Machine-learning estimates, not calculations

SiC (F-43m), V_Si-mediated H_Si diffusion, 3C, q = 0 / estimated r2SCAN / migration barrier 4.63 eV
Cu2O (Pn-3m), Mo migration by the interstitial mechanism, cuprite, charge +3 / surrogate HSE06 / migration barrier 0.96 eV
SnO (P4/nmm), S interstitial migration, tetragonal, q = +2 / ML-r2SCAN / migration barrier 1.06 eV
La2O3 (P-3m1), V_La-mediated Cu_La diffusion, hexagonal, q = -4 / surrogate r2SCAN / migration barrier 1.64 eV
Ag, F interstitial migration / ML-estimated r2SCAN / migration barrier 0.3 eV
HfO2 (P21/c), Sr interstitial migration, monoclinic, q = +2 / ML-predicted HSE06 / migration barrier 2.35 eV
Al2O3 (R-3c), V_Al-mediated Fe_Al diffusion, corundum, q = -2 / ML-estimated HSE06 / migration barrier 2.46 eV
TiO2 (I41/amd), V_O-mediated F_O diffusion, anatase, q = +1 / surrogate HSE06 / migration barrier 2.48 eV
GaN, Ru interstitial migration, q = 0 / ML-predicted r2SCAN / migration barrier 1.33 eV
SiO2 (P3221), Pd interstitial migration, α-quartz, q = +2 / estimated HSE06 / migration barrier 0.5 eV
GeO2 (P42/mnm), V_Ge-mediated Mo_Ge diffusion, rutile, q = -2 / estimated HSE06 / migration barrier 3.32 eV
ZrN (Fm-3m), V_N-mediated Ru_N diffusion, rock-salt / surrogate r2SCAN / migration barrier 3.86 eV
BeO (P63mc), Ga migration by the vacancy mechanism, wurtzite, on Be's site, paired with a vacancy of Be, charge -1 / ML-r2SCAN / migration barrier 2.29 eV
Si3N4 (P63/m), B interstitial migration, β-phase, q = 0 / ML-estimated r2SCAN / migration barrier 1.08 eV
InP, V_P-mediated Te_P diffusion, q = -2 / estimated r2SCAN / migration barrier 2.72 eV
TiN, V_Ti-mediated Se_Ti diffusion / ML-predicted r2SCAN / migration barrier 4.02 eV